Task: estimate the ML-r²SCAN result for Ca2MgSbN in P4/mmm.
Answer: widest phonon gap 0 cm-1

Q: What does ML-r²SCAN give for CaNi2Ga2 in I4/mmm?
A: The elastic constant (C66) is 25.6 GPa.